Machine-learning estimates, not calculations

According to ML-predicted hybrid DFT (HSE06), the La–Mn complex (La_Hf–Mn_i) in polar orthorhombic HfO2 in No. 29 (remark: shallow levels aren't counted) has a (3-/4-) transition level above the valence band of 5.78 eV. According to ML-estimated hybrid DFT (HSE06), P on Al's site next to Y on Al's site in α-Al2O3 in R-3c (remark: shallow levels aren't counted) has a (2+/0) transition level above the valence band of 4.78 eV.